{"compound": "Pd2CuSi3", "space_group": "Fmmm", "method": "ML-r2SCAN, quasi-harmonic to first order", "direction-averaged linear expansion coefficient α_L(300 K) computed with the r2SCAN functional [ppm/°C]": 12}
{"compound": "TaAl7", "space_group": "P-6m2", "method": "ML-DFT-r2SCAN", "average linear thermal expansion coefficient at 300 K [ppm/°C]": 13}